Calculated results with some random noise added

According to approximate r2SCAN, the +1 state of K(i) in Al2O3 (R-3c) (corundum) has a long-range migration barrier (within the (0 0 1) plane) of 3.32 eV.